tetragonal Nb12Zn3Re16W (P4/mmm) by ML-r²SCAN → absorption cross section per particle volume (C_abs/V) for a small sphere immersed in water, 700 to 1350 nm 3.56 μm²/μm³
orthorhombic Y4AuPtO (Cmcm) by ML-r²SCAN → absorption cross section per particle volume (C_abs/V) for a small sphere immersed in water, 700 to 1350 nm 6.30 μm²/μm³
orthorhombic BaSr5Pd11Pb2 (Cmme) by ML-r²SCAN → absorption cross section per particle volume (C_abs/V) for a small sphere immersed in water, 700 to 1350 nm 6.57 μm²/μm³
orthorhombic Eu9In3N2 (Amm2) by ML-r2SCAN+rVV10 → absorption cross section per particle volume (C_abs/V) for a small sphere immersed in water, 700 to 1350 nm 7.60 μm²/μm³
monoclinic Te4Bi2AsP (P2/m) by ML-r2SCAN+rVV10 → absorption cross section per particle volume (C_abs/V) for a small sphere immersed in water, 700 to 1350 nm 1.63 μm²/μm³
trigonal Zn2Ga2Sn (P-3m1) by ML-r²SCAN → absorption cross section per particle volume (C_abs/V) for a small sphere immersed in water, 700 to 1350 nm 1.14 μm²/μm³
tetragonal Ba2Mg3Al4Sn (P-4m2) by ML-r²SCAN → absorption cross section per particle volume (C_abs/V) for a small sphere immersed in water, 700 to 1350 nm 5.62 μm²/μm³
SrPd2Sb2 (P21/m) by ML-r²SCAN → absorption cross section per particle volume (C_abs/V) for a small sphere immersed in water, 700 to 1350 nm 6.01 μm²/μm³
LaPt5Ge2 (Immm) by ML-r²SCAN → absorption cross section per particle volume (C_abs/V) for a small sphere immersed in water, 700 to 1350 nm 5.03 μm²/μm³
orthorhombic La9CoPt2 (Pmm2) by ML-r²SCAN → absorption cross section per particle volume (C_abs/V) for a small sphere immersed in water, 700 to 1350 nm 4.23 μm²/μm³
monoclinic La2NiSn2 (C2/m) by ML-r²SCAN → absorption cross section per particle volume (C_abs/V) for a small sphere immersed in water, 700 to 1350 nm 5.67 μm²/μm³
hexagonal Mg2RhSb (P63/mmc) by ML-r²SCAN → absorption cross section per particle volume (C_abs/V) for a small sphere immersed in water, 700 to 1350 nm 5.10 μm²/μm³
Ag2Au6Sn (P-62m) by ML-r²SCAN → absorption cross section per particle volume (C_abs/V) for a small sphere immersed in water, 700 to 1350 nm 2.47 μm²/μm³
tetragonal Ti20Nb4Mo12PdRu3 (P4/mmm) by ML-r²SCAN → absorption cross section per particle volume (C_abs/V) for a small sphere immersed in water, 700 to 1350 nm 4.53 μm²/μm³
rhombohedral Ba2Sr3NbAg7 (R-3m) by ML-r²SCAN → absorption cross section per particle volume (C_abs/V) for a small sphere immersed in water, 700 to 1350 nm 7.79 μm²/μm³
Ba4Pt2Al3 (C2/m) by ML-r²SCAN → absorption cross section per particle volume (C_abs/V) for a small sphere immersed in water, 700 to 1350 nm 7.01 μm²/μm³
trigonal ScRh3Ga2 (P-3m1) by ML-r²SCAN → absorption cross section per particle volume (C_abs/V) for a small sphere immersed in water, 700 to 1350 nm 5.32 μm²/μm³
tetragonal NiPd4Au5 (P4/mmm) by ML-r²SCAN → absorption cross section per particle volume (C_abs/V) for a small sphere immersed in water, 700 to 1350 nm 4.30 μm²/μm³
cubic ScRuPtAl (F-43m) by ML-r²SCAN → absorption cross section per particle volume (C_abs/V) for a small sphere immersed in water, 700 to 1350 nm 4.51 μm²/μm³
cubic Sr2Ga3Cu6 (I4132) by ML-r²SCAN → absorption cross section per particle volume (C_abs/V) for a small sphere immersed in water, 700 to 1350 nm 4.87 μm²/μm³
tetragonal CaZnAl3 (I-4m2) by ML-r²SCAN → absorption cross section per particle volume (C_abs/V) for a small sphere immersed in water, 700 to 1350 nm 4.95 μm²/μm³
tetragonal CuPd4Al5 (P4/mmm) by ML-r²SCAN → absorption cross section per particle volume (C_abs/V) for a small sphere immersed in water, 700 to 1350 nm 2.77 μm²/μm³
Ba2Ni3Ga (Fmmm) by ML-r²SCAN → absorption cross section per particle volume (C_abs/V) for a small sphere immersed in water, 700 to 1350 nm 6.22 μm²/μm³
trigonal Zn7In4Ga7 (P-31m) by ML-r²SCAN → absorption cross section per particle volume (C_abs/V) for a small sphere immersed in water, 700 to 1350 nm 1.35 μm²/μm³